Surrogate-model predictions

PdSi(011)/In(101) interface / ML-r2SCAN+rVV10 (remark: this method has passed no lab check, and failed one on pairs that react) / work of separation W_sep: 1.64 J/m2
F-43m BeSe(110) on Pm-3m UO3(110) / ML-r2SCAN+rVV10 / work of separation W_sep: 0.62 J/m2